Output of a DFT surrogate:

Calculations on Ra2SSe (space group R3m) with ML-DFT-HSE06 yield an estimated E<sub>gap</sub> of 3.12 eV. Calculations on the (10-1) face of Ba<sub>3</sub>Ag<sub>3</sub>Al (space group C2/m) with ML-RPBE yield a H adsorption energy (RPBE) of -0.32 eV. Calculations on glassy Ti-Ba-Hf-O (cation ratio Ti:Ba:Hf = 41:33:26) with ML-r²SCAN+rVV10 (remark: a learned potential made the glass) yield an energy of formation ΔE<sub>f</sub> of -3.47 eV per atom. Calculations on the Ac(100) [Fm-3m]/Cu<sub>2</sub>CdSnTe<sub>4</sub>(001) [I-42m] contact with ML-r²SCAN+rVV10 with HSE06 band edges (remark: this method failed a lab check) yield a φ<sub>Bn</sub> of 0.27 eV. Calculations on glassy Ta<sub>28</sub>P<sub>4.2</sub>O<sub>42.7</sub>N<sub>25.1</sub> with ML-r²SCAN+rVV10 (remark: a learned potential made the glass) yield an energy of formation ΔE<sub>f</sub> of -2.27 eV per atom. Calculations on a pair of N_Zn and Zn_N antisite defects in Zn<sub>2</sub>N (space group P-3) (charge: 0) with ML-DFT-r2SCAN yield a formation energy of a close antisite pair of 3.86 eV. With ML-DFT-r2SCAN, we obtain for Sr2YBiSe5 (space group Cm) a hole effective mass of 0.65 mₑ. Calculations on a N-for-O substitution (N<sub>O</sub>) in CaGeO<sub>3</sub> (space group R3c) with ML-r²SCAN with HSE06 band edges (remark: further charges may be stable) yield a (−1/0) defect level above the top of the valence band of 2.27 eV. With ML-DFT-r2SCAN, we obtain for the (110) face of Ba<sub>2</sub>SnS<sub>3</sub> (space group C2/c) a DFT-r2SCAN adsorption energy of atomic hydrogen of 0.76 eV. With ML-r²SCAN+rVV10 with HSE06 band edges, we obtain for a BaO<sub>2</sub>(001) [I4/mmm]/Rb<sub>2</sub>TeCl<sub>6</sub>(111) [Fm-3m] heterostructure, coincidence cell 2 a valence band discontinuity ΔE<sub>v</sub> (positive if higher in BaO<sub>2</sub>) of 1.07 eV. With ML-DFT-r2SCAN, we obtain for Sr<sub>2</sub>Pd<sub>7</sub>Si<sub>4</sub> (space group Pmn2<sub>1</sub>) an ω<sub>p</sub> of 2.53 eV. Calculations on Sn(100) on La2SiO5(−101) (X1 oxyorthosilicate structure) with ML-r²SCAN+rVV10 with HSE06 band edges yield a φ<sub>Bn</sub> of 2.78 eV.